Estimated by a model fitted to DFT

Pt2B (10-10) [P63/mmc] on top of CaPtF6 (01-12) [R-3] by ML-predicted r²SCAN+rVV10 (remark: this method failed a lab check: work of separation) → work of separation (WoS) 0.9 J/m^2
ErAs (100) [Fm-3m] on top of NbC (100) [Fm-3m] by ML-predicted r²SCAN+rVV10 → work of separation (WoS) 1.2 J/m^2
TaB (001) [Cmcm] on top of SrMg2N2 (0001) [P-3m1] by ML-predicted r²SCAN+rVV10 (remark: this method failed a lab check: work of separation) → work of separation (WoS) 2.6 J/m^2
Al(111) on SrMoO3(110) (cubic perovskite structure) by ML-predicted r²SCAN+rVV10 (remark: this method has passed no lab check, and failed one on pairs that react) → interfacial cleavage energy 1.7 J/m^2
RuAl (110) [Pm-3m] on top of SrCl2 (111) [Fm-3m] by ML-predicted r²SCAN+rVV10 (remark: this method failed a lab check: work of separation) → work of separation (WoS) 0.6 J/m^2
VNi3 (001) [I4/mmm] on top of HfO2 (001) [P42/nmc] by ML-predicted r²SCAN+rVV10 (remark: this method failed a lab check: work of separation) → work of separation (WoS) 2.9 J/m^2
Pnma YFeO3(001) on Pm-3m SrTiO3(110) by ML-predicted r²SCAN+rVV10 → work of separation (WoS) 3.1 J/m^2
Fd-3m LuIr2(110) on Fd-3m C(110) by ML-predicted r²SCAN+rVV10 (remark: this method failed a lab check: work of separation) → work of separation (WoS) 4.6 J/m^2
Hf (0001) [P63/mmc] on top of PbSb2O6 (11-20) [P-31m] by ML-predicted r²SCAN+rVV10 (remark: this method failed a lab check: work of separation) → work of separation (WoS) 5.3 J/m^2
Cmcm NiB(010) on I4/m Hf5Te4(110) by ML-predicted r²SCAN+rVV10 → work of separation (WoS) 1.7 J/m^2
Pnma HfSi(001) on Cmcm InVO4(010) by ML-predicted r²SCAN+rVV10 (remark: this method failed a lab check: work of separation) → work of separation (WoS) 1.9 J/m^2
BaSO4 (100)–CoAl (110) interface by ML-predicted r²SCAN+rVV10 (remark: this method failed a lab check: a work of adhesion's change between two substrates) → interfacial cleavage energy 0.5 J/m^2
Ta-terminated TaB2 (0001)–Ca (111) interface by ML-predicted r²SCAN+rVV10 (remark: this method has passed no lab check, and failed one on pairs that react) → interfacial cleavage energy 2.1 J/m^2
NbC (001)–Be (0001) interface by ML-predicted r²SCAN+rVV10 (remark: this method has passed no lab check, and failed one on pairs that react) → interfacial cleavage energy 2.1 J/m^2
NbAs2 (20-1) [C2/m] on top of Cs2P3 (001) [Fmmm] by ML-predicted r²SCAN+rVV10 (remark: this method failed a lab check: work of separation) → work of separation (WoS) 0.5 J/m^2
Ag (110) [Fm-3m] on top of TaRuSb (110) [F-43m] by ML-predicted r²SCAN+rVV10 (remark: this method failed a lab check: work of separation) → work of separation (WoS) 2.1 J/m^2
NiTe2 (0001) [P-3m1] on top of NbSi2 (10-10) [P6222] by ML-predicted r²SCAN+rVV10 → work of separation (WoS) 1.7 J/m^2
InGaAs2 (001) [P-4m2] [zincblende (100)] on top of RbErO2 (0001) [R-3m] by ML-predicted r²SCAN+rVV10 → work of separation (WoS) 0.4 J/m^2
MgB2 (10-11) [P6/mmm] on top of ScSb (100) [Fm-3m] by ML-predicted r²SCAN+rVV10 → work of separation (WoS) 1.5 J/m^2
Sb (0001) [R-3m] on top of NiSb (10-10) [P63/mmc] by ML-predicted r²SCAN+rVV10 → work of separation (WoS) 0.5 J/m^2
TbHg (110) [Pm-3m] on top of AgGaSe2 (101) [I-42d] by ML-predicted r²SCAN+rVV10 (remark: this method failed a lab check: work of separation) → work of separation (WoS) 1.8 J/m^2
SnO2 (101)–Zr (0001) interface by ML-predicted r²SCAN+rVV10 (remark: this method failed a lab check: a work of adhesion's change between two substrates) → interfacial cleavage energy 6 J/m^2
Pnma Ni3B(001) on Fm-3m Cu(100) by ML-predicted r²SCAN+rVV10 → work of separation (WoS) 4 J/m^2
Cu6Sn5 (001) [C2/c] on top of MoGe2 (101) [Pnma] by ML-predicted r²SCAN+rVV10 → work of separation (WoS) 2.4 J/m^2